Crystal  Functional  Remark  Work of separation [J m-2]
Co(0001) on top of Sr-terminated SrHfO3(010)  ML-r2SCAN+rVV10  this method failed a lab check  1.20